Approximate values from a learned model for possibly hypothetical materials.

1. K2YbP4O12 [I-4]: ML-HSE06 predicted bandgap energy 2.21 eV
2. In3ScCa4O6 [#59]: ML-r²SCAN predicted bandgap energy 0.00 eV
3. interface of Hg0.1875Cd0.8125Se0.875Te0.125 with GaSb on GaSb(001): ML-HSE06 with spin–orbit coupling (remark: this method failed a lab check) valence band discontinuity ΔEv (positive if higher in the first layer) -1.06 eV
4. Ir3HfH [#4]: ML-r²SCAN incompressibility 282 GPa
5. GaHg2AgS4 [#121], Ca_Ag defect, under the most favorable growth conditions for the defect: ML-r2SCAN with HSE06 band edges (remark: further charges may be stable) E_form (EF at midgap) 0.29 eV
6. amorphous Ga–As–Te (60 at.% Ga, 17 at.% As and 23 at.% Te): an ML model of a learned potential density ρ 5.03 g/cm³
7. TiGaO3 [#12]: ML-r2SCANh electronic contribution to the dielectric constant 4.70
8. amorphous Sn0.41Hf0.39W0.2Ox: ML-r2SCAN+rVV10 (remark: a learned potential made the glass) formation energy -2.57 eV per atom